Machine-learning estimates for possibly hypothetical materials (not calculations):

With ML-DFT (PBEsol), we obtain for InSn2 (I4/mcm) an electrical resistivity at 300 K of 15.9 μΩ cm.
With ML-PBEsol + spin-orbit coupling, we obtain for Bi3Zr5N (No. 193) an electrical resistivity at 300 K of 126 μΩ cm.
Calculations on OsLuGe (No. 187) with ML-DFT (PBEsol) yield an electrical resistivity at 300 K of 45.8 μΩ cm.
Calculations on Zn2V6Zr6N9 (No. 149) with ML-DFT (PBEsol) yield an electrical resistivity at 300 K of 78 μΩ cm.
Calculations on HgPd5Ge (No. 123) with ML-PBEsol + spin-orbit coupling yield an electrical resistivity at 300 K of 8.8 μΩ cm.
With ML-DFT (PBEsol), we obtain for TaMn3Ge3Rh8 (No. 25) an electrical resistivity at 300 K of 45.3 μΩ cm.
Calculations on VW (Cmmm) with ML-PBEsol + spin-orbit coupling yield an electrical resistivity at 300 K of 8.5 μΩ cm.
With ML-DFT (PBEsol), we obtain for Mn2Cu3Sr3 (No. 166) an electrical resistivity at 300 K of 57 μΩ cm.